Rough figures, taken from calculations and perturbed at random

SiC (P63mc), arsenic migration by the interstitial mechanism, 4H, charge +1, unpaired electrons: 2
functional: approximate HSE06
remark: If the spin changes on the way, to 0 unpaired electrons, the barrier in HSE06 could be as low as 3.06 eV
migration barrier (within the (0 0 1) plane): 2.92 eV